Properties predicted by machine learning for materials that may not exist

Calculations on glassy Si–Sc–O (29.9 at.% Si, 4.1 at.% Sc and 66 at.% O) with ML-r²SCAN (remark: a learned potential made the glass) yield an energy of formation per atom of -2.99 eV per atom.
Calculations on amorphous S35Si19As46 with ML-r²SCAN+D3 (remark: a learned potential made the glass) yield an energy of formation per atom of -0.23 eV per atom.
Calculations on glassy Si–Sc–Al–Ti–O (13.8 at.% Si, 10.1 at.% Sc, 7.2 at.% Al, 5.1 at.% Ti and 63.8 at.% O) with ML-r²SCAN (remark: a learned potential made the glass) yield an energy of formation per atom of -3.18 eV per atom.
Calculations on glassy GeAsTeS (atomic ratio Ge:As:Te:S = 4:21:7:68) with ML-r²SCAN+D3 (remark: a learned potential made the glass) yield an energy of formation per atom of -0.03 eV per atom.
Calculations on glassy Al–Si–O (35.3 at.% Al, 3.9 at.% Si and 60.8 at.% O) with ML-r²SCAN (remark: a learned potential made the glass) yield an energy of formation per atom of -3.09 eV per atom.
With ML-r²SCAN, we obtain for glassy Ta–Si–Al–Sc–O (14.3 at.% Ta, 9.4 at.% Si, 6.2 at.% Al, 2.6 at.% Sc and 67.6 at.% O) (remark: a learned potential made the glass) an energy of formation per atom of -3.02 eV per atom.
Calculations on glassy SiSbTeS (atomic ratio Si:Sb:Te:S = 31:14:20:35) with ML-r²SCAN+D3 (remark: a learned potential made the glass) yield an energy of formation per atom of -0.29 eV per atom.
With ML-r²SCAN+D3, we obtain for glassy GeAsSbS (atomic ratio Ge:As:Sb:S = 20:26:28:26) (remark: a learned potential made the glass) an energy of formation per atom of -0.02 eV per atom.
Calculations on glassy Si–Ta–La–O–N (23.9 at.% Si, 7.4 at.% Ta, 5.5 at.% La, 40.4 at.% O and 22.7 at.% N) with ML-r²SCAN (remark: a learned potential made the glass) yield an energy of formation per atom of -2.29 eV per atom.
Calculations on amorphous Si71Al18Y11 oxide with ML-r²SCAN (remark: a learned potential made the glass) yield an energy of formation per atom of -3.03 eV per atom.
Calculations on glassy Si–La–Al–O–N (21 at.% Si, 15.8 at.% La, 2.8 at.% Al, 41.7 at.% O and 18.7 at.% N) with ML-r²SCAN (remark: a learned potential made the glass) yield an energy of formation per atom of -2.68 eV per atom.
Calculations on amorphous Si63Y28In9 oxynitride with 27% N with ML-r²SCAN (remark: a learned potential made the glass) yield an energy of formation per atom of -2.56 eV per atom.
With ML-r²SCAN, we obtain for glassy Sr–Si–Al–O (19.3 at.% Sr, 18.1 at.% Si, 2.8 at.% Al and 59.8 at.% O) (remark: a learned potential made the glass) an energy of formation per atom of -3.17 eV per atom.
Calculations on glassy Ta–Si–Ti–O (17.9 at.% Ta, 10.6 at.% Si, 1.8 at.% Ti and 69.7 at.% O) with ML-r²SCAN (remark: a learned potential made the glass) yield an energy of formation per atom of -2.92 eV per atom.
With ML-r²SCAN+D3, we obtain for glassy AlTeSe (atomic ratio Al:Te:Se = 25:16:59) (remark: a learned potential made the glass) an energy of formation per atom of -0.48 eV per atom.
With ML-r²SCAN, we obtain for amorphous Ti39Sb36Ta25 oxide (remark: a learned potential made the glass) an energy of formation per atom of -2.47 eV per atom.
With ML-r²SCAN, we obtain for amorphous Ta53Si47 oxynitride with 9% N (remark: a learned potential made the glass) an energy of formation per atom of -2.73 eV per atom.
With ML-r²SCAN, we obtain for glassy Te–Ti–O (25.7 at.% Te, 7.7 at.% Ti and 66.7 at.% O) (remark: a learned potential made the glass) an energy of formation per atom of -1.71 eV per atom.
Calculations on glassy SiSeS (atomic ratio Si:Se:S = 6:59:35) with ML-r²SCAN+D3 (remark: a learned potential made the glass) yield an energy of formation per atom of -0.02 eV per atom.
Calculations on glassy Al–Y–Ta–O (26.8 at.% Al, 7.3 at.% Y, 4.2 at.% Ta and 61.7 at.% O) with ML-r²SCAN (remark: a learned potential made the glass) yield an energy of formation per atom of -3.24 eV per atom.
Calculations on amorphous Sb5Si6S89 with ML-r²SCAN+D3 (remark: a learned potential made the glass) yield an energy of formation per atom of -0.08 eV per atom.
With ML-r²SCAN, we obtain for glassy Si–Y–O–N (30.6 at.% Si, 6.7 at.% Y, 45.8 at.% O and 16.9 at.% N) (remark: a learned potential made the glass) an energy of formation per atom of -2.48 eV per atom.
With ML-r²SCAN+D3, we obtain for glassy GeAsS (atomic ratio Ge:As:S = 18:21:61) (remark: a learned potential made the glass) an energy of formation per atom of -0.18 eV per atom.
With ML-r²SCAN+D3, we obtain for glassy GeAsSe (atomic ratio Ge:As:Se = 21:9:70) (remark: a learned potential made the glass) an energy of formation per atom of -0.12 eV per atom.
With ML-r²SCAN+D3, we obtain for glassy GeSbSe (atomic ratio Ge:Sb:Se = 21:20:59) (remark: a learned potential made the glass) an energy of formation per atom of -0.17 eV per atom.
Calculations on glassy SbSe (atomic ratio Sb:Se = 14:86) with ML-r²SCAN+D3 (remark: a learned potential made the glass) yield an energy of formation per atom of 0.03 eV per atom.
Calculations on glassy Y–Ta–Si–Al–O (13.3 at.% Y, 10.6 at.% Ta, 8.2 at.% Si, 2 at.% Al and 65.9 at.% O) with ML-r²SCAN (remark: a learned potential made the glass) yield an energy of formation per atom of -3.28 eV per atom.
Calculations on glassy Ti–Si–Y–O–N (16.7 at.% Ti, 12.8 at.% Si, 6.1 at.% Y, 56.6 at.% O and 7.7 at.% N) with ML-r²SCAN (remark: a learned potential made the glass) yield an energy of formation per atom of -2.87 eV per atom.
With ML-r²SCAN+D3, we obtain for glassy GeSiS (atomic ratio Ge:Si:S = 19:24:57) (remark: a learned potential made the glass) an energy of formation per atom of -0.42 eV per atom.
Calculations on glassy SiAsS (atomic ratio Si:As:S = 20:12:68) with ML-r²SCAN+D3 (remark: a learned potential made the glass) yield an energy of formation per atom of -0.40 eV per atom.
With ML-r²SCAN, we obtain for glassy Si–Ta–O–N (32.4 at.% Si, 3.2 at.% Ta, 47.7 at.% O and 16.7 at.% N) (remark: a learned potential made the glass) an energy of formation per atom of -2.32 eV per atom.
Calculations on glassy AsTeSe (atomic ratio As:Te:Se = 21:44:35) with ML-r²SCAN+D3 (remark: a learned potential made the glass) yield an energy of formation per atom of 0.07 eV per atom.